Estimated by a model fitted to DFT

Formula	Method	Remark	Work of separation W_sep [J m-2]
Cmcm Y3Ge4(001) on Fd-3m Ge(111)	ML-r2SCAN+rVV10	this method failed a lab check: work of separation	1.8
Pm-3m ThTe(110) on Fm-3m Co2FeAl(100)	ML-r2SCAN+rVV10	-	3.4
YB4(110) deposited on Cu2ZnSiS4(110)	ML-r2SCAN+rVV10	this method failed a lab check: work of separation	1.7
TiAl(001) deposited on TaIr3(111)	ML-r2SCAN+rVV10	-	5.6
Fm-3m Au(111) on I4/mcm Ta5Si3(101)	ML-r2SCAN+rVV10	-	3.4
hexagonal ZnS(10-10) [4H polytype] deposited on Bi2O2Se(101)	ML-r2SCAN+rVV10	-	0.6
Pt(100) deposited on Zr2InN(0001)	ML-r2SCAN+rVV10	-	6.6
Nb4AlC3(0001) deposited on monoclinic MoO2(010)	ML-r2SCAN+rVV10	-	3.6
Zr(0001) deposited on K(100)	ML-r2SCAN+rVV10	-	0.9
Zr5Si3(10-10) deposited on Mo2N(100)	ML-r2SCAN+rVV10	-	3.6
P-62m Pd2Si(0001) on P-3m1 TiSe2(0001)	ML-r2SCAN+rVV10	-	1
ZrPtGe(001) deposited on SrAgP(0001)	ML-r2SCAN+rVV10	this method failed a lab check: work of separation	1.9
Pm-3m RuAl(111) on Fm-3m Ag(110)	ML-r2SCAN+rVV10	-	2.7
VRh3(100) deposited on Ga2AsP(100) [zincblende (110)]	ML-r2SCAN+rVV10	this method failed a lab check: work of separation	3.2
YRh2(100) deposited on Ni(110)	ML-r2SCAN+rVV10	-	3.4
TlSbTe2(01-12) deposited on CuRhO2(01-12)	ML-r2SCAN+rVV10	-	0.9
RbSmO2(0001) deposited on Cu2ZnSiS4(010)	ML-r2SCAN+rVV10	-	0.3
CuZn(110) on Mo2C(101) (ζ-Fe2N structure)	ML-r2SCAN+rVV10	this method has passed no lab check, and failed one on pairs that react	3
NbN(001)–Ca(111) interface	ML-r2SCAN+rVV10	this method has passed no lab check, and failed one on pairs that react	1.4
W5Si3(110) deposited on MgCu2(110)	ML-r2SCAN+rVV10	-	3.7
NiAs(10-10) deposited on Ca2Nb2O7(110)	ML-r2SCAN+rVV10	this method failed a lab check: work of separation	0.5
NiSi2(111)–Cu3Au(111) interface	ML-r2SCAN+rVV10	this method has passed no lab check, and failed one on pairs that react	2.6
VIr3(111) deposited on TiH2(101)	ML-r2SCAN+rVV10	-	3.7
Pr2O2S(0001) deposited on CaSb2O6(10-11)	ML-r2SCAN+rVV10	-	1.6